Task: estimate the ML-r2SCAN+U result for Mg7NiZn6O14 in R3.
Answer: magnetization M 0.04 Bohr magnetons per atom

Q: What does ML-r2SCAN+rVV10 give for the potassium strontium arsenide KSrAs in P4/nmm?
A: The F_vib(298 K) is -59 meV/atom.

Task: estimate the ML-r2SCAN+U shifted to the HSE06 gap result for TiNbV₂O₉F in P4/n.
Answer: refractive index nc at 589 nm 2.3

Task: estimate the ML-r2SCAN result for YZr6VTe in Pmm2.
Answer: inverse volume compressibility 86 GPa

Task: estimate the ML-r2SCAN result for Ca3Ti3Ga11Ni2 in C2/m.
Answer: reflectivity at 650 nm 56 %

Q: What does ML-r2SCAN give for the strontium beryllium germanide Sr₃BeGe₂ in Ibam?
A: The specific heat cv at 298 K is 0.33 kJ/(kg K).

Q: What does ML-r2SCAN give for intermetallic Ti₈Cu₃Ni₄Rh in P4/mmm?
A: The reflectivity at 650 nm is 46 %.

Task: estimate the ML-r2SCAN result for Mn₂NbAl₂CrPt₉ in Pm.
Answer: inverse volume compressibility 209 GPa

Q: What does ML-r2SCAN give for the barium calcium germanide BaCa₃Ge₂ in Pmc2₁?
A: The max. phonon frequency is 217 cm⁻¹.

Q: What does ML-r2SCAN give for intermetallic Ca₄AgCo₃ in P4/mmm?
A: The DOS at EF is 0.47 per eV per atom.

Task: estimate the ML-r2SCAN result for Ca₇NbGa₈P₈Ru₁₆ in I4mm.
Answer: stiffness coefficient c33 175 GPa

Q: What does ML-r2SCAN give for silver bismuth tungstate in I4̄?
A: The mean polar LO phonon energy is 40 meV.

Task: estimate the ML-r2SCAN result for Sc2Ru3Cu in Cmmm.
Answer: visible light transmittance of a 10 nm film 28 %

Q: What does ML-r2SCAN give for zinc diarsenide in Pna2₁?
A: The sum of IR intensities is 188 km/mol.

Q: What does ML-r2SCAN give for the (010) face of barium niobium oxide Ba₂Nb₂O₇ in Cmcm?
A: The position of filled surface states above the valence band edge is 0.16 eV.

Task: estimate the ML-r2SCAN result for Sr₁₂V₂Sn₃Bi₃P in P4/mmm.
Answer: mass per unit volume 4.8 g cm⁻³

Q: What does ML-r2SCAN+U give for the potassium indium uranium oxide K₄InU₃O₁₂ in I4/mmm?
A: The density-of-states mass md* for holes is 33 mₑ.

Task: estimate the ML-r2SCAN result for intermetallic Sr₁₂ZnSn₃ in P4/mmm.
Answer: inverse volume compressibility 21 GPa

Q: What does ML-HSE06 give for the sodium technetium fluoride Na₂TcF₆ in P3̄m1?
A: The below-gap reflectance is 0.038.

Task: estimate the ML-r2SCAN+rVV10 result for Gd₂SnGeS₇ in P2₁/m (at T = 300 K).
Answer: median lifetime of the phonons responsible for heat conduction 10 ps

Q: What does ML-r2SCAN give for In₄Zr₂O₈(OH)Cl₃ in Pc?
A: The cohesive energy per atom is 5.1 eV atom⁻¹.

Task: estimate the ML-r2SCAN result for CsBSe₂ in I4̄2d.
Answer: F_vib(200 K) 8 meV/atom

Q: What does ML-r2SCAN give for La2YNb2Co2Au6 in P3m1?
A: The mean imaginary part of the interband dielectric function from 800 to 2500 nm is 41.

Task: estimate the ML-r2SCAN result for intermetallic TaIr₄Cr in P4/mmm.
Answer: C_abs/V of a small sphere in water (700–1350 nm) 3.3 μm²/μm³

Q: What does ML-r2SCAN give for the indium gallium chromium selenide InGaCr₂Se₆ in P2₁/m?
A: The asymptotic Curie temperature is 228 K.

Q: What does ML-r2SCAN give for intermetallic Ti₂WRh in P4/mmm?
A: The optical dielectric constant (real part, 633 nm) is -3.

Q: What does ML-r2SCAN+rVV10 give for yttrium monobromide in R3̄m?
A: The cohesive energy per atom is 4.4 eV atom⁻¹.

Task: estimate the ML-r2SCAN result for LaAg2 in Fd-3m.
Answer: average volume per atom 24 Å3/atom

Q: What does ML-r2SCAN give for the (120) surface of Na2MnOsO6 in I4/m?
A: The mean tensile surface stress (τ11 + τ22)/2 is -0.3 N/m.

Q: What does ML-r2SCAN+rVV10 give for Y₆CoSb₉Te₆ in C2/m?
A: The cohesive energy with SOC is 4.1 eV atom⁻¹.

Task: estimate the ML-r2SCAN+rVV10 result for the niobium mercury lead fluoride Nb₂Hg₃Pb₃F₁₂ in P3̄1m.
Answer: magnetization M 0.00 Bohr magnetons per atom

Q: What does ML-r2SCAN give for Lu₈C₃Se₃S in R3̄m?
A: The Debye temperature θD is 332 K.